Predictions of a model fitted to DFT for materials that may not exist (not simulated directly):

formula  method  valence band discontinuity ΔE_v (positive if higher in PbTiO3) [eV]
cubic PbTiO3(100) grown on YOF(01-12), fit 2  ML-r²SCAN+rVV10 with HSE06 band edges  1.32